GdB2/H-terminated diamond(111) stack
functional: ML-r²SCAN
areal energy density of the interface: 0.48 J/m^2

YC2 on ZnTe(110)
functional: ML-r²SCAN
areal energy density of the interface: -0.42 J/m^2

YAs/GaAs(001) stack
functional: ML-r²SCAN
areal energy density of the interface: 0.83 J/m^2

CaGe/ZnS(001) stack
functional: ML-r²SCAN
areal energy density of the interface: -1.21 J/m^2